This document contains no calculations or measurements, only machine-learned estimates of what each named method would give. Some random noise has been added.

Note that the surrogate HSE06 pair binding strength (energy by which the neutral pair lies below its separate neutral constituents) for substitutional H on the Ge site and a substitutional Sn atom side by side in Ge (Fd-3m) is 0.7 eV.
In the surrogate r2SCAN+rVV10 description of Cd(0001) on MnP-type NiGe(111) with 7.4e14 atoms/cm² of O trapped beneath the film (remark: this method has passed no lab check, and failed one on pairs that react), the work of separation (relaxed, with the impurity staying on whichever surface gives the lower energy) is 1.3 J/m².
Within surrogate r2SCAN, the segregation energy per atom (most stable interface position minus a position inside the semiconductor) for substitutional Be at an interface site in the alpha-FeSi2 (tetragonal)/Si(001) stack (remark: an idealized interface) comes to -2.48 eV.
Next is the W/Si(111) interface with a single Zn interstitial (remark: an idealized interface), where surrogate r2SCAN puts the interface segregation energy (lowest-energy interface site minus semiconductor bulk site) at -1.19 eV.
Here the pair stabilization energy (energy saved by combining two neutral defects into a neutral complex) for the 1NN complex of an interstitial W atom with the Sc_i defect in silicon is given by surrogate HSE06 as 0.63 eV.
For As occupying one Si site at the junction of Yb3Si5 and SiGe(001) (remark: an idealized interface), the segregation energy (energy change on moving the dopant from inside the semiconductor to its most stable interface site) expected from surrogate r2SCAN is -1.83 eV.
The predicted dopant segregation energy (best interface site relative to the semiconductor interior, negative if the interface is preferred) for the ZrSi/Ge(111) heterointerface hosting a single Pt interstitial (remark: an idealized interface), using surrogate r2SCAN, is about -2.4 eV.
With surrogate HSE06, the pair binding energy (neutral charge states, negative if unbound) for H at a site normally held by Ge paired with Re on a host lattice site at nearest-neighbour distance in germanium is 1.54 eV.
The surrogate HSE06 result for the interstitial-to-cluster binding energy of the dopant-decorated vacancy N4V in germanium after capturing one Zn atom in an interstitial position (remark: all defects neutral) is 1.8 eV.
For Sn substituting for Si at an interface site in the amorphous Al0.9Mg0.1O1.45/SiGe(001) stack (remark: an idealized interface; a learned potential made the glass), the solute segregation energy (energy with the dopant at its preferred interface site less that with it in the semiconductor) at the surrogate r2SCAN level of theory is -0.2 eV.
At the surrogate HSE06 level, the binding energy (neutral pair relative to its separate neutral parts, positive if bound) for the nearest-neighbour pair of vanadium at an interstitial site and the F interstitial in rock-salt MgO is about 5.88 eV.
Property: segregation energy per atom (most stable interface position minus a position inside the semiconductor); system: a substitutional N atom at the boundary between SiGe(001) and a film of Ti3Sb (relaxed from COD 1531827) (remark: an idealized interface); surrogate r2SCAN value: about -3.44 eV.
Note that the surrogate r2SCAN segregation energy (dopant energy at the best interface site minus that inside the semiconductor) for the Ag_i defect at the interface of YSi on SiGe(110) (remark: an idealized interface) is -1.6 eV.
If you need the segregation energy per dopant atom for one Mo atom in an interstitial position at the interface that Si(110) forms with Cu3Se2 (relaxed from COD 9009856) (remark: an idealized interface), surrogate r2SCAN gives -2.0 eV.
